All results below come from a machine-learned surrogate that estimates what the named method would give; none is a calculation or measurement. Some random noise has been added.

The surrogate r2SCAN prediction for the work of separation (relaxed, with the impurity staying on whichever surface gives the lower energy) of Ir(111) in contact with orthorhombic perovskite-type CaSnO3(001) across an interface containing O at a coverage of 0.57 ML (remark: not checked against measurements) is 0.2 J/m2.
Going by surrogate HSE06, the neutral-interstitial binding energy for one Ag atom in an interstitial position bound to the P2V cluster in Ge should be 3.6 eV.
What does surrogate HSE06 give for the binding energy (drop in energy from two distant neutral defects to one neutral pair) of one O atom in place of a host Ge atom paired with the Zr-on-Ge substitution at nearest-neighbour distance in SiGe (F-43m)? 1.3 eV.
In the surrogate r2SCAN description of the Na interstitial at the interface of ZrW2 on Si(110) (remark: an idealized interface), the bulk-to-interface segregation energy is -2.06 eV.
